Fddd scandium(III) selenide (001)/P21/m PbTi3O7(100) heterointerface | ML-r2SCAN+rVV10 with HSE06 band edges | valence offset (film less substrate) 1.70 eV
TiCo4Ge6 (I-42m), neutral Ge vacancy (V_Ge), Ge-rich limit | ML-r2SCAN meta-GGA | formation energy 1.09 eV
LiHgPO4 (P-421m) | ML-r2SCAN+U | predicted band gap 2.49 eV
Sc3Zn3Cd3Au11 (Cm) | ML-r2SCAN meta-GGA | predicted band gap 0.00 eV
iron(110) on top of beryllium aluminate (101) | ML-r2SCAN+rVV10 with HSE06 band edges | electron barrier 4.28 eV
gallium nitride with a GaN0.27O1.09 overlayer | ML-r2SCAN with hybrid band edges (remark: a learned potential made the glass; this method failed a lab check) | electron barrier 0.17 eV
BaIrN (P42/mmc) | ML-r2SCAN meta-GGA | plasma frequency 5.25 eV
junction between In0.125Al0.5Ga0.375N and Zn0.625Mg0.375O on a (10−10) Al0.1875Ga0.8125N substrate | ML-HSE06+SOC (remark: this method failed a lab check) | hole barrier from the first layer into the second 0.08 eV
Ba2SiSb (Cmcm), (010) surface | an ML model of the study of adsorption in HSE06+D4 (starting from r2SCAN's structures) | adsorption energy of O by HSE06+D4 -0.72 eV
Li3V21Ga16Mo8C16 (P-4) | ML-r2SCAN meta-GGA | shear modulus 106 GPa
KLi6VO6 (C2/c) | ML-HSE06 hybrid DFT | predicted band gap 4.56 eV
KIn5S7 (P21/m) | ML-r2SCAN, without spin-orbit coupling, over all directions | electron effective mass 0.47 m_e
Ra2ScAmO6 (Fm-3m) | ML-r2SCAN meta-GGA | predicted band gap 1.14 eV
Te-Zr-Ge-Ti-O glass (cation ratio Te:Zr:Ge:Ti = 42:28:16:14) | ML-r2SCAN+rVV10 (remark: a learned potential made the glass) | density 4.99 g/cm³
ordered Sr0.75Ca0.25S (Cmmm), temp. 300 K | ML-r2SCAN+rVV10 | isotopically pure lattice thermal conductivity 9.1 W/(m K)
ordered Sr0.5Ba0.5O2 (C2/m) | ML-r2SCAN meta-GGA | electronic permittivity by r2SCAN 3.30
K2SbAlSe5(010) slab (Cmc21), from the bulk band edges | ML-HSE06 hybrid DFT | ionization potential 5.44 eV
NiAlS2 (I212121), F incorporated on the S sublattice (F_S) | an ML model of the study of a defect (r2SCAN, against HSE06's band edges) (remark: further charges may be stable) | defect's formation energy in mid-gap, under the growth that favours it 1.55 eV
VAu2 on AlGaAs2(001) | ML-r2SCAN meta-GGA | interface energy 0.73 J/m²
InWSbO6 (P1) | ML-HSE06 hybrid DFT | predicted band gap 3.45 eV
Y3P2F3 (R-3m), neutral P vacancy, P-rich | ML-r2SCAN meta-GGA | formation energy 3.49 eV
Rb2UZrO6 (Amm2), temp. 300 K | ML-r2SCAN meta-GGA | isotopically pure lattice thermal conductivity 3.4 W/(m K)
KInThBr6(001) slab (P-1) | ML-r2SCAN+rVV10 | ionization potential 6.33 eV
ZrCo2 on a germanium(110) substrate | ML-r2SCAN with HSE06 band edges (remark: this method failed a lab check) | electron barrier 0.45 eV